ML estimates for known or invented materials (not calculations):

ML-r2SCAN+U gives the (100) monoclinic Sc$_{4}$Ag$_{2}$O$_{7}$ surface (P2$_{1}$/c) an E$_{vac}$ − E$_{VBM}$ of 5.57 eV.
ML-r2SCAN+U+rVV10 predicts that the (10$\bar{1}$) monoclinic Pd(BrO$_{3}$)$_{2}$ surface (P2$_{1}$/c) has an E$_{vac}$ − E$_{VBM}$ of 7.38 eV.
ML-r2SCAN+rVV10 gives the (10-14) surface of NdRhO3 (R-3c) (remark: 4f levels left out) an E$_{vac}$ − E$_{VBM}$ of 5.02 eV.
ML-r²SCAN gives the (013) orthorhombic Pb$_{8}$Hf$_{4}$Ti$_{3}$SnO$_{24}$ surface (Pmm2) an E$_{vac}$ − E$_{VBM}$ of 5.62 eV.
ML-r²SCAN gives the (010) surface of Ba8Al6O17 (C2/m) an E$_{vac}$ − E$_{VBM}$ of 3.39 eV.
ML-r²SCAN gives the (100) monoclinic LaAlN$_{2}$ surface (P2$_{1}$/c) an E$_{vac}$ − E$_{VBM}$ of 2.44 eV.
ML-r²SCAN gives the (110) orthorhombic MgGa$_{2}$SiP$_{4}$ surface (Pmn2$_{1}$) an E$_{vac}$ − E$_{VBM}$ of 5.52 eV.
ML-r²SCAN gives the (001) monoclinic Na$_{5}$Al$_{2}$Ga$_{3}$P$_{3}$H$_{11}$ surface (P2$_{1}$/m) an E$_{vac}$ − E$_{VBM}$ of 4.63 eV.